Within ML-HSE06, SnRbCsS₃ [C2/m, monoclinic] is found to have an estimated band gap of 3.42 eV.